Rough figures, taken from calculations and perturbed at random.

We report the approximate r2SCAN (VASP, on a learned potential's structure, cutoff ev: 450, grain ang: 14, mesh ang: 32, relaxed ang: 9, semicore: True) segregation energy normalised per defect for a Σ11(113) grain boundary in Rh with O in hole 1 as about -0.87 eV.
Estimated segregation energy normalised per defect for the O-doped Mo Σ3(110) twist GB (interstitial site 1) (approximate LDA (Quantum ESPRESSO, on a learned potential's structure, mesh ang: 40)): about -1.5 eV.
If approximate r2SCAN (Ansatz, relaxing) is used for the Ru (10-11) GB with S at both interstitial site 1 and the small-volume substitutional site, the resulting segregation energy normalised per defect is about -1.34 eV.
In approximate DFT-r2SCAN, the segregation energy normalised per defect associated with a Σ13(510) GB in Mo containing an interstitial O impurity in cavity 1 is about -2.3 eV.
We report the approximate DFT-r2SCAN segregation energy normalised per defect for a Σ9(221) grain boundary in Ir with substitutional Cl at the tight site as -1.80 eV.
Property: segregation energy normalised per defect; system: the O-doped Mo Σ3(110) twist GB (interstitial site 1); approximate LDA (Quantum ESPRESSO, on a learned potential's structure, mesh ang: 40) value: -1.31 eV.
For the segregation energy normalised per defect of Σ9(221) Ir with S_i at both GB sites 1 and 2, approximate r2SCAN (VASP, on a learned potential's structure, coarse mesh) yields about -2.19 eV.
Turning to a (20-21) grain boundary in Ru with O in hole 1, the approximate DFT-r2SCAN segregation energy normalised per defect amounts to about -1.5 eV.
For a system consisting of a Σ13(320) grain boundary in W with its roomy atom taken out and its tight atom taken out, the approximate r2SCAN (Ansatz, on a learned potential's structure, mesh ang: 32) segregation energy normalised per defect is -2.6 eV.
The approximate r2SCAN (Ansatz, on a learned potential's structure, mesh ang: 32) functional places the segregation energy normalised per defect for W Σ5(100) twist GB + C_i (site 2) at about -3.81 eV.
With the approximate r2SCAN (VASP, on a learned potential's structure, coarse mesh, grain ang: 13, relaxed ang: 9) functional, the segregation energy normalised per defect for a Σ7(123) grain boundary in Rh with H at interstitial site 1, S at interstitial site 3, substitutional H at the loose site and substitutional P at the tight site works out to about -1.1 eV.
As for a (11-22) grain boundary in Ru with S at interstitial site 1 and a vacancy at the compressed site, the segregation energy normalised per defect with approximate LDA (VASP, on a learned potential's structure) comes out at about -1.43 eV.
Result for a Σ19(331) grain boundary in Rh with S in hole 1 and N for its roomy atom, approximate DFT-r2SCAN level, segregation energy normalised per defect: -1.35 eV.
